ScVGe (F-43m); ML-r²SCAN; predicted band gap: 0.00 eV
Ni4TeSb12 (Im-3); ML-r²SCAN; predicted band gap: 0.00 eV
CoGa4N5 (P3m1); ML-r²SCAN; predicted band gap: 0.08 eV
CaScN (F-43m); ML-r²SCAN; predicted band gap: 0.00 eV
C7H6N2O8 (C2); ML-r2SCAN+rVV10; predicted band gap: 2.45 eV
Rh3MgSr4O12 (Im-3m); ML-r²SCAN; predicted band gap: 0.00 eV
La2Cu2Zn (C2/c); ML-r²SCAN; predicted band gap: 0.00 eV
TiNa3OF5 (I-4m2); ML-r²SCAN; predicted band gap: 4.62 eV
FeWAs4 (Imm2); ML-r²SCAN; predicted band gap: 0.00 eV
GaLaTeO6 (Pna2_1); ML-r²SCAN; predicted band gap: 3.30 eV
VLaNaO4 (P-42_1m); ML-r2SCAN+U; predicted band gap: 1.36 eV
Co2Rh2Ni7 (P-1); ML-r²SCAN; predicted band gap: 0.00 eV